According to ML-HSE, triclinic Bi₄IrO₉ (space group P1, triclinic) has a predicted direct band gap of 1.12 eV.
According to ML-r2SCAN+rVV10, tetragonal Sr₂AsH (space group P4/nmm, tetragonal) has a predicted direct band gap of 1.61 eV.
According to ML-HSE, orthorhombic La₇YO₁₂ (space group I2₁2₁2₁, orthorhombic) has a predicted direct band gap of 4.98 eV.
At the ML-r²SCAN level, Na2PdBr2F4 (space group I4/mmm) shows a predicted direct band gap of 1.21 eV.